trigonal Ti2O(10-10) on a trigonal MgI2(0001) substrate / ML-r²SCAN+rVV10 (remark: this method failed a lab check) / work of separation: 0.52 J/m²
P63/mmc CuS(0001) on Pbca ZnSb(001) / ML-r²SCAN+rVV10 (remark: this method failed a lab check) / work of separation: 0.90 J/m²